To the reader: each result here is what a machine-learned model estimates the named functional would give, not a calculation or measurement. Some random noise has been added.

What does ML-DFT-r2SCAN give for the dopant segregation energy of the ScZn/Si(001) heterointerface hosting an interstitial Ru atom (remark: an idealized interface)? -2.4 eV.
Method: ML-DFT-HSE06; property: binding energy (cost of moving the two defects far apart, all species neutral); structure: a complex of an added Zn atom on top of the layer and one W atom adsorbed on the sheet at nearest-neighbour separation in monolayer MoS2; value: about 1.3 eV.
We report the ML-DFT-r2SCAN dopant segregation energy for a substitutional S atom at the boundary between Ge(001) and a film of Zn (hcp) (remark: an idealized interface) as -2.9 eV.
ML-DFT-r2SCAN predicts the relaxed work of separation (cost per unit area of detaching the film, with the impurity on the more favourable face) for a film of CuAu(101) on CuAl2-structured Ta2Si(112) with Cl at a coverage of 3/4 ML at the interface (remark: not checked against measurements) to be 0.5 J/m^2.
